# Values estimated by a neural network for real and hypothetical materials (not calculations)

Within ML-DFT-r2SCAN, Ca₆Pt₅ in C2/m is found to have an elastic constant (C12) of 40 GPa.
Fe5Se7 in I4mm was studied in ML-DFT-r2SCAN, where its largest spin moment within a sphere equals 3.34 μB.